Predictions of a model fitted to DFT for real and hypothetical materials (not calculations)

We ran ML-r2SCAN+rVV10 shifted to the HSE06 gap on TlAuBr2 [C2/m] and found that its n at 589 nm is 2.35. When CeCl2LaSn [P3m1, no. 156] is calculated with ML-r2SCAN+rVV10 shifted to the HSE06 gap, the n at 589 nm is 3.09. We ran ML-r2SCAN shifted to the HSE06 gap on AlLaLi2Se4 [I-42m, no. 121] and found that its n at 589 nm is 2.59. We ran ML-r2SCAN+rVV10 shifted to the HSE06 gap on ordered LaAgTe0.5Se1.5 [Cm, no. 8] and found that its n at 589 nm is 3.29.